Task: estimate the ML-r2SCAN+rVV10 with HSE06 band edges result for monolayer HfS2 in contact with Bi(0001) (remark: this method failed a lab check).
Answer: n-type SBH 0.2 eV

Task: estimate the ML-r2SCAN+rVV10 with HSE06 band edges result for monolayer PtSe2 in contact with Ru(10-11) (remark: this method failed a lab check).
Answer: n-type SBH 1.2 eV